crystal; space group; method; result
Ca4Sr8SbAs2P3Cl6; C2, no. 5; ML-r²SCAN+rVV10 and HSE06; high-frequency relative permittivity 5.15
ZrSi2N4; Pbam, no. 55; ML-r²SCAN; electronic dielectric permittivity ε_el (r2SCAN meta-GGA) 6.20